Surrogate-model predictions

CoSi(100) [P2_13] on top of Cr3C2(001) [Pnma] by ML-r2SCAN+rVV10 => interfacial work of separation 4.06 J/m²
Pd13Te3(111) [Fd-3m] on top of RuAl2(001) [Fddd] by ML-r2SCAN+rVV10 (remark: this method failed a lab check: work of separation) => interfacial work of separation 3.38 J/m²